compound	theory	remark	low-frequency dielectric constant
amorphous Si33Ge10Te57	ML-r2SCAN meta-GGA	a learned potential made the glass	12.3
amorphous In50Ga26Ge24 oxide	ML-r2SCAN meta-GGA	a learned potential made the glass	13.0
non-crystalline Nb$_{24}$P$_{76}$ (at.%, 2.174 g/cm3)	ML-r2SCAN meta-GGA	a learned potential made the glass	19.5
amorphous Hf80Zr15Y5 oxynitride with 49% N	ML-r2SCAN meta-GGA	a learned potential made the glass	25.5
non-crystalline Hf$_{0.6}$Zr$_{0.4}$O$_{1.742}$N$_{0.172}$	ML-r2SCAN meta-GGA	a learned potential made the glass	22.3
non-crystalline Hf$_{0.79}$Sr$_{0.21}$O$_{1.608}$N$_{0.121}$	ML-r2SCAN meta-GGA	a learned potential made the glass	17.7
non-crystalline (In$_{2}$O$_{3}$)$_{0.739}$(SiO$_{2}$)$_{0.157}$(WO$_{3}$)$_{0.104}$	ML-r2SCAN meta-GGA	a learned potential made the glass	15.7
amorphous Al59Y21Ti20 oxide	ML-r2SCAN meta-GGA	a learned potential made the glass	13.9
amorphous Al77Ge23 oxide	ML-r2SCAN meta-GGA	a learned potential made the glass	8.9
non-crystalline Al$_{0.64}$B$_{0.32}$Si$_{0.04}$O$_{0.637}$N$_{0.588}$	ML-r2SCAN meta-GGA	a learned potential made the glass	8.1
non-crystalline Pb$_{64}$H$_{36}$ (at.%, 2.067 g/cm3)	ML-r2SCAN meta-GGA	a learned potential made the glass	21.8
non-crystalline Si$_{73}$C$_{22}$H$_{5}$ (2.501 g/cm3)	ML-r2SCAN meta-GGA	a learned potential made the glass	17.1